# Surrogate-model predictions

ML-DFT (r2SCAN) predicts that YB4 (P4/mbm) has a resistivity ρ at 300 K of 17.4 μΩ-cm.
ML-DFT (r2SCAN) predicts that Ti5CO4 (Cm) has a resistivity ρ at 300 K of 69 μΩ-cm.
ML-DFT (PBEsol) gives As2GeRh8Zn (Pm) a resistivity ρ at 300 K of 56 μΩ-cm.
ML-DFT (r2SCAN) predicts that C3FeGa6Ge2Hf12 (P1) has a resistivity ρ at 300 K of 111 μΩ-cm.
ML-DFT (r2SCAN) predicts that Nb3NiSi2 (Cmcm) has a resistivity ρ at 300 K of 42.8 μΩ-cm.
ML-DFT (r2SCAN) gives C8Th (Fddd) a resistivity ρ at 300 K of 16.1 μΩ-cm.
ML-DFT (r2SCAN) gives Cd2In4Ga7Ni4 (Fm-3m) a resistivity ρ at 300 K of 19.5 μΩ-cm.
ML-DFT (PBEsol) gives HfSc2N3 (Fm-3m) a resistivity ρ at 300 K of 8.8 μΩ-cm.
ML-DFT (r2SCAN) gives Ge3Nb4P (R3) a resistivity ρ at 300 K of 47 μΩ-cm.
ML-DFT (r2SCAN) gives B3Cr9N4Pt2 (Cmcm) a resistivity ρ at 300 K of 78 μΩ-cm.
ML-DFT (r2SCAN) predicts that YbZn (Pm-3m) has a resistivity ρ at 300 K of 10.8 μΩ-cm.
ML-DFT (r2SCAN) predicts that Cu14Ga7OsSr7Y3 (Cm) has a resistivity ρ at 300 K of 70 μΩ-cm.
ML-PBEsol with spin–orbit coupling predicts that PdSnZr4 (P4/mcc) has a resistivity ρ at 300 K of 110 μΩ-cm.
ML-DFT (r2SCAN) gives Sr4InN (Cmcm) a resistivity ρ at 300 K of 80 μΩ-cm.
ML-DFT (r2SCAN) gives Ba3LiHC2 (R3) a resistivity ρ at 300 K of 92 μΩ-cm.
ML-DFT (r2SCAN) gives Cu5Ge2SiY (R-3m) a resistivity ρ at 300 K of 17.6 μΩ-cm.
ML-DFT (r2SCAN) gives Ru2SnZn (P4/mmm) a resistivity ρ at 300 K of 10.3 μΩ-cm.
ML-PBEsol with spin–orbit coupling predicts that LaPdTl (P-62m) has a resistivity ρ at 300 K of 78 μΩ-cm.
ML-DFT (r2SCAN) predicts that La4HoIn9Ag3Au3 (R-3c) has a resistivity ρ at 300 K of 54 μΩ-cm.
ML-DFT (r2SCAN) gives AlC4Ta3 (Pm-3m) a resistivity ρ at 300 K of 27.7 μΩ-cm.
ML-DFT (r2SCAN) gives Pd4Pt (P-42_1c) a resistivity ρ at 300 K of 14.7 μΩ-cm.
ML-PBEsol with spin–orbit coupling gives Pd2Ir (I4/mcm) a resistivity ρ at 300 K of 16.0 μΩ-cm.
ML-DFT (r2SCAN) gives Ge2HMgTb2 (P4/mbm) a resistivity ρ at 300 K of 50 μΩ-cm.
ML-DFT (PBEsol) gives Al23B6 (Fm-3m) a resistivity ρ at 300 K of 24.8 μΩ-cm.
ML-DFT (r2SCAN) predicts that CIn2NZr4 (P-3m1) has a resistivity ρ at 300 K of 29.8 μΩ-cm.
ML-DFT (PBEsol) gives MnSb4 (I4/m) a resistivity ρ at 300 K of 57 μΩ-cm.
ML-DFT (r2SCAN) gives ScZrZnGa3Al10 (P-1) a resistivity ρ at 300 K of 14.9 μΩ-cm.
ML-DFT (r2SCAN) gives PtZn2 (Pa-3) a resistivity ρ at 300 K of 11.8 μΩ-cm.
ML-DFT (PBEsol) predicts that RbHf2 (I41/amd) has a resistivity ρ at 300 K of 75 μΩ-cm.
ML-DFT (r2SCAN) gives Al2RhZn (I4/mmm) a resistivity ρ at 300 K of 13.1 μΩ-cm.
ML-DFT (r2SCAN) predicts that KIr2P2 (P1) has a resistivity ρ at 300 K of 66 μΩ-cm.
ML-DFT (r2SCAN) gives TbSm2Cu2P5 (P-4) a resistivity ρ at 300 K of 31.8 μΩ-cm.